Estimates for ideal, clean interfaces

bct indium(110)/CrSi2-type niobium digermanide (10-11) junction by ML-predicted r²SCAN+rVV10 => work of separation 1.66 J/m²
Fm-3m Cu(110) on Cmcm NiB(110) by ML-predicted r²SCAN+rVV10 => work of separation 3.13 J/m²
cubic nickel monoaluminide (110)/cubic FeNi3(110) junction by ML-predicted r²SCAN+rVV10 => work of separation 3.61 J/m²
Pm-3m RuAl(111) on Fm-3m TiC(100) by ML-predicted r²SCAN+rVV10 => work of separation 3.32 J/m²